According to ML-HSE06, Al4BeH2O8 [#4] has an estimated bandgap energy of 7.78 eV.